Estimated by a model fitted to DFT

## P63/m Ti3Se4(10-10) on P42/mnm RuO2(100)
surrogate r2SCAN+rVV10 results
work of separation W_sep: 2.14 J m-2

## rhombohedral Zr3O(11-23)/hexagonal WSe2(0001)
surrogate r2SCAN+rVV10 results
remark: this method failed a lab check: work of separation
work of separation W_sep: 1.18 J m-2

## hexagonal TaS2(0001)/orthorhombic Y4C5(110)
surrogate r2SCAN+rVV10 results
work of separation W_sep: 1.68 J m-2

## orthorhombic CaTi2O4(001)/post-perovskite CaPtO3(110)
surrogate r2SCAN+rVV10 results
remark: this method failed a lab check: work of separation
work of separation W_sep: 3.64 J m-2

## Fd-3m Ge(100) on Cc Cu2SiSe3(010)
surrogate r2SCAN+rVV10 results
work of separation W_sep: 0.86 J m-2

## bcc Na(111)/monoclinic Gd3BiO3(20-1)
surrogate r2SCAN+rVV10 results
remark: this method failed a lab check: work of separation
work of separation W_sep: 1.17 J m-2

## cubic TbHg(100)/rhombohedral LaAlO3(10-14)
surrogate r2SCAN+rVV10 results
remark: this method failed a lab check: work of separation
work of separation W_sep: 2.02 J m-2

## hexagonal TaB2(10-11)/cubic LuMg(111)
surrogate r2SCAN+rVV10 results
work of separation W_sep: 2.6 J m-2